Estimated by a model fitted to DFT

Q: What does estimated DFT-HSE06 give for the Na_i–Cu_i complex in baddeleyite-type hafnia?
A: The pair binding energy (positive = bound) for Cu_i^{-} + Na_i^{-} → (Cu_i-Na_i)^{2-} is 0.33 eV.